Estimated by a model fitted to DFT

According to ML-predicted r2SCAN, vacancy-assisted Bi on C sites (with V_C), q = +1 in 4H-SiC has a kinetic barrier to long-range diffusion of 6.48 eV.